A fitted model's guesses for possibly hypothetical materials:

Calculations on Tl2Ba2GeSe5 in P21 with ML-r2SCANh yield a low-frequency dielectric constant of 16.4.